Estimates for ideal, clean interfaces

{"formula": "film of P63/mmc Zn(0001) on P63/mmc K3Sb(0001)", "xc": "ML-r²SCAN+rVV10", "remark": "this method failed a lab check: work of separation", "interfacial work of separation [J m-2]": 0.6}